Compound, Symmetry, System, Theory, Remark, Result
cubic MgSe(100) covered by cubic RbH(100), -, -, ML-r²SCAN+rVV10, this method failed a lab check, interface separation energy 0.46 J/m²
(10-14) MgSrSbCl surface, #166, -, ML-r²SCAN+rVV10, -, ionisation energy 4.09 eV
fcc Au(110)/α-SrTa2O6(101) interface, -, -, ML-r²SCAN+rVV10 with HSE06 band edges, this method failed a lab check, ΦBn 1.96 eV
Tl3Bi2Cl9, P321, -, ML-r²SCAN+rVV10, -, average electron effective mass 0.88 m0
Pt9Fe2Hf, #123, "neutral Pt monovacancy (V_Pt), Pt-rich", ML-DFT (r2SCAN), -, formation energy E_f 1.39 eV
V3Cr6As2H3C4, Cmmm, -, ML-DFT-PBEsol, -, electron-phonon resistivity at 300 K 75 uOhm cm
NiSr2H4F2, #139, -, ML-DFT (r2SCAN), -, r2SCAN electronic dielectric constant 3.99
FrIn2Br2Cl, I4/mmm, -, ML-r²SCAN+rVV10, -, E_f -1.20 eV per atom
tetragonal Na2HgO2(001) covered by tetragonal WO3(001), -, -, ML-r²SCAN+rVV10, this method failed a lab check, interface separation energy 0.34 J/m²
Mg2PN3, #36, Li atom occupying a Mg lattice site (Li_Mg), ML-DD-RSH-CAM, further charges may be stable, acceptor ionization energy (0/1−) 1.09 eV
(111) Pd2Y surface, #227, -, ML-RPBE, -, DFT (RPBE) adsorption energy for N* -0.54 eV
LaSi3N5, #19, at 300 K, ML-DFT (r2SCAN), -, lattice thermal conductivity κ_pure of isotopically pure material 8.2 W m⁻¹ K⁻¹
Gd3Si5/CdZnTe2(001) interface, -, -, ML-DFT (r2SCAN), -, interface energy per unit area -0.07 J/m²
AlLiSe2, #122, "Se monovacancy (V_Se), in the growth that favours it most", ML-r²SCAN with HSE06 band edges, further charges may be stable, formation energy ΔEf with the Fermi level at the center of the bandgap 1.94 eV
Mo(110) coating on PdSi(111) (MnP type), -, -, ML-r²SCAN+rVV10, this method failed a lab check, work of interfacial separation per unit area 3.98 J/m²
(312) Co4Ta surface, #87, -, ML-DFT (r2SCAN), -, E_vac − EF 4.37 eV
Au(001) on Y2Si2O7(110) (thortveitite structure), -, -, ML-r²SCAN+rVV10 with HSE06 band edges, -, ΦBn 3.23 eV
"amorphous tungsten-iron-silicon (34 at.% W, 30 at.% Fe and 36 at.% Si)", -, -, ML-DFT (r2SCAN), a learned potential made the glass, density 11.13 g/cm3
amorphous Al-Nb-Hf-O (cation ratio Al:Nb:Hf = 43:34:23), -, -, ML-r²SCAN with HSE06's shift, a learned potential made the glass; this method failed a lab check, predicted Tauc gap 4.39 eV
"amorphous indium-tellurium-sulfur (31 at.% In, 62 at.% Te and 7 at.% S)", -, -, ML-r²SCAN+rVV10, a learned potential made the glass, density 5.60 g/cm3
In0.625Al0.25Ga0.125As/InAs1−xSbx (x = 0.3125) heterojunction on GaSb(110), -, -, ML-HSE06 + spin-orbit coupling, this method failed a lab check, Ev(In0.625Al0.25Ga0.125As) - Ev(InAs0.6875Sb0.3125) -0.40 eV
VNa2PN4, #82, -, ML-DFT (r2SCAN), -, predicted bandgap 2.04 eV
amorphous SiO2/HfO2 with an oxide layer of 50% Nd and 50% W, -, -, ML-DFT (r2SCAN), a learned potential made the glass; this method failed a lab check; the HfO2 is largely crystalline, shift in threshold voltage -0.352 V
GaAs0.5P0.5/Si0.46875Ge0.46875Sn0.0625 on GaAs(110), -, -, ML-HSE06 + spin-orbit coupling, this method failed a lab check, Ec(Si0.46875Ge0.46875Sn0.0625) - Ec(GaAs0.5P0.5) -0.29 eV